{"compound": "chalcopyrite MgGeSb2", "method": "ML-r2SCAN+rVV10", "hole eff. mass [m0]": 0.289}
{"compound": "CsTlSe2H2", "space_group": "I4/m, no. 87", "method": "ML-r2SCAN+rVV10", "hole eff. mass [m0]": 0.84}
{"compound": "Ga4Ge3", "space_group": "Amm2", "method": "ML-DFT-r2SCAN", "estimated energy gap [eV]": 0.00}
{"compound": "MoPd9Ta2", "space_group": "P4/mmm, no. 123", "method": "ML-DFT-r2SCAN", "bulk modulus B [GPa]": 217}
{"compound": "InCa4NaSi4", "space_group": "Cmc21, no. 36", "method": "ML-DFT-r2SCAN", "plasma energy [eV]": 1.62}
{"compound": "CuGaS2 (110) covered by ScNi2 (110), coincidence cell 3", "method": "ML-r2SCAN+rVV10", "remark": "this method failed a lab check", "interface separation energy [J/m2]": 2.43}
{"compound": "melt-quenched amorphous germanium-arsenic-tellurium-selenium (58 at.% Ge, 25 at.% As, 7 at.% Te and 10 at.% Se)", "method": "ML-DFT-r2SCAN", "remark": "a learned potential made the glass", "εs": 23.0}
{"compound": "BeAl2Ge2", "space_group": "P-3m1", "system": "(01-11) surface", "method": "ML-r2SCAN+rVV10", "electron work function [eV]": 4.32}
{"compound": "Ba2CuGaS4", "space_group": "P21/m", "system": "neutral Ba vacancy, Ba-rich", "method": "ML-DFT-r2SCAN", "energy of formation [eV]": 5.75}
{"compound": "(La,V)Ox-inserted amorphous SiO2/HfO2 (inserted cations: 75% La, 25% V)", "method": "ML-DFT-r2SCAN", "remark": "a learned potential made the glass; this method failed a lab check; the HfO2 is largely crystalline", "Vth change [V]": -0.502}
{"compound": "melt-quenched amorphous gallium-selenium-sulfur (22 at.% Ga, 53 at.% Se and 25 at.% S)", "method": "ML-r2SCAN+D3", "remark": "a learned potential made the glass", "estimated E_gap (excl. tail states) [eV]": 1.32}
{"compound": "amorphous Si77Sn23 oxide", "method": "ML-r2SCAN with HSE06's shift", "remark": "a learned potential made the glass; this method failed a lab check", "estimated Tauc bandgap Eg [eV]": 4.59}
{"compound": "melt-quenched amorphous indium-antimony-selenium (9 at.% In, 27 at.% Sb and 64 at.% Se)", "method": "ML-r2SCAN+rVV10", "remark": "a learned potential made the glass", "density ρ [g cm⁻³]": 5.23}
{"compound": "Sn6NiCa2", "space_group": "Fm-3m, no. 225", "method": "ML-DFT-r2SCAN", "formation energy per atom [eV atom⁻¹]": -0.30}
{"compound": "Pm-3m BaZrO3(110) on Pnnm FeAs2(010)", "method": "ML-r2SCAN+rVV10 with HSE06 band edges", "band offset VBM(BaZrO3) − VBM(FeAs2) [eV]": -2.55}
{"compound": "Nb2Te in bilayer form", "method": "ML-r2SCAN+rVV10", "remark": "this method failed a lab check", "separation work [J/m2]": 0.520}
{"compound": "Sn2H3SrPO3Cl2", "space_group": "P-1", "method": "ML-r2SCAN+rVV10", "remark": "without LO-TO splitting", "highest-frequency Γ mode without LO–TO splitting [1/cm]": 3210}
{"compound": "Sn7Ni3Cu4Pr3La6", "space_group": "R3m, no. 160", "method": "ML-DFT-r2SCAN", "remark": "4f levels left out", "estimated energy gap [eV]": 0.00}
{"compound": "BaO2 (barium dioxide)", "space_group": "I4/mmm, no. 139", "system": "point defect F(O)", "method": "ML-DFT-HSE06", "remark": "further charges may be stable", "(0/-) thermodynamic transition level above the valence band edge [eV]": 1.19}
{"compound": "SrIn2O4 (strontium indium oxide)", "space_group": "Cmcm, no. 63", "method": "ML-PBEsol+U", "clamped-ion dielectric permittivity ε(∞)": 4.64}
{"compound": "ordered Sn0.875Si0.125O2", "space_group": "Cmmm, no. 65", "system": "temperature: 300", "method": "ML-DFT-r2SCAN", "r2SCAN-BTE orientationally averaged lattice thermal conductivity at room temperature in the isotopically pure limit [W m-1 K-1]": 21.4}
{"compound": "Al (111)/SrO-terminated SrTiO3 (001) stack", "method": "ML-r2SCAN+rVV10 with HSE06 band edges", "φBn [eV]": 0.09}
{"compound": "AuAg2Y3", "space_group": "P-3m1, no. 164", "method": "ML-DFT-r2SCAN", "shear modulus G [GPa]": 30.6}
{"compound": "CoRuF5", "space_group": "R3", "method": "ML-DFT-HSE06", "estimated energy gap [eV]": 2.49}
{"compound": "melt-quenched amorphous boron-nitrogen (66 at.% B and 34 at.% N, 2.518 g/cc)", "method": "ML-r2SCAN+rVV10", "remark": "a learned potential made the glass", "Young's modulus E [GPa]": 316}
{"compound": "crystalline HfWC2–a-HfO2 interface, interfacial oxygen 4.5 nm⁻²", "method": "ML-DFT-r2SCAN", "remark": "a learned potential made the glass; this method failed a lab check", "effective metal work function [eV]": 3.86}
{"compound": "amorphous SiO2/HfO2 with an oxide layer of Pm", "method": "ML-DFT-r2SCAN", "remark": "a learned potential made the glass; this method failed a lab check; the HfO2 is largely crystalline", "Vth change [V]": -0.546}
{"compound": "NiAl (110)/ZnGa2O4 (001) stack", "method": "ML-r2SCAN+rVV10", "remark": "this method failed a lab check", "work of interfacial separation per unit area [J/m2]": 1.34}
{"compound": "Ge7Si9", "space_group": "Pm", "system": "Al on Ge's site", "method": "ML-DFT-HSE06", "remark": "further charges may be stable", "(0/-) thermodynamic transition level above the valence band edge [eV]": 0.01}
{"compound": "In0.125Al0.75Ga0.125N/AlxGa1−xN (x = 0.1875), coherently strained to (0001)-oriented AlN", "method": "ML-HSE06 with spin–orbit coupling", "remark": "this method failed a lab check", "band offset CBM(Al0.1875Ga0.8125N) − CBM(In0.125Al0.75Ga0.125N) [eV]": -0.20}
{"compound": "ferroelectric orthorhombic ZrO2 (100) on a monoclinic ZrO2 (110) substrate", "method": "ML-r2SCAN+rVV10 with HSE06 band edges", "band offset VBM(film) − VBM(substrate) [eV]": -0.42}
{"compound": "amorphous Te57Si29Ge14 oxide", "method": "ML-r2SCAN+rVV10", "remark": "a learned potential made the glass", "density ρ [g cm⁻³]": 4.57}